A fitted model's guesses.

Calculations on amorphous Hf51Ni27La22 oxynitride with 47% N with ML-r2SCAN+rVV10 (remark: a learned potential made the glass) yield a density of 8.26 g/cm^3. Calculations on melt-quenched amorphous PAlOxNy (P:Al = 87:13, O:N = 86:14) with ML-r2SCAN+rVV10 (remark: a learned potential made the glass) yield a density of 2.56 g/cm^3. With ML-r2SCAN+rVV10, we obtain for glassy indium hafnium tin germanium oxide (In₀.₄₃Hf₀.₃Sn₀.₁₈Ge₀.₀₉O₁.₇₈₅) (remark: a learned potential made the glass) a density of 7.40 g/cm^3. With ML-r2SCAN+rVV10, we obtain for amorphous Hf51Ti41Ta8 oxide (remark: a learned potential made the glass) a density of 7.23 g/cm^3. Calculations on glassy lead yttrium oxide (Pb₀.₆₅Y₀.₃₅O₁.₁₇₅) with ML-r2SCAN+rVV10 (remark: a learned potential made the glass) yield a density of 7.20 g/cm^3. Calculations on amorphous Si73P19Al8 oxynitride with 81% N with ML-r2SCAN+rVV10 (remark: a learned potential made the glass) yield a density of 3.01 g/cm^3. Calculations on glassy zinc germanium tungsten indium oxide (Zn₀.₃₆Ge₀.₃₂W₀.₂₆In₀.₀₆O₁.₈₇) with ML-r2SCAN+rVV10 (remark: a learned potential made the glass) yield a density of 5.45 g/cm^3. Calculations on glassy (La₀.₆₁Y₀.₃₉)₂O₃ with ML-r2SCAN+rVV10 (remark: a learned potential made the glass) yield a density of 5.79 g/cm^3.